Machine-learning estimates, not calculations

* Fm-3m TiN(100) on R-3m RbTmO2(0001): estimated r2SCAN+rVV10 (remark: this method failed a lab check: work of separation) work of separation 0.28 J/m²
* P213 PtAl(111) on P63/mmc AlTi4N3(0001): estimated r2SCAN+rVV10 work of separation 4.63 J/m²